None of the values below was calculated or measured; each is a machine-learned estimate of what the named method would yield. Some random noise has been added.

Note that the ML-estimated r2SCAN dopant segregation energy (positive if the dopant prefers the semiconductor interior to every interface site) for an interface between amorphous Sc0.6La0.4O1.5 and Si(001) containing one S atom in place of a host Si atom (remark: an idealized interface; a learned potential made the glass) is -1.4 eV.
At the ML-estimated r2SCAN level, the dopant segregation energy for Sb substituting for Si at the interface between ZrGa and Si(110) (remark: an idealized interface) is -1.03 eV.
The value we adopt for the ML-estimated r2SCAN bulk-to-interface segregation energy of Bi substituting for Si at the interface of Hf5Ge3 on Si(110) (remark: an idealized interface) is about -1.2 eV.
This section concerns the Na_i defect at the interface of Ca2N (relaxed from COD 2200084) on Si(111) (remark: an idealized interface), whose segregation energy (best interface site versus semiconductor bulk, negative values favour pile-up) in ML-estimated r2SCAN is about -0.65 eV.
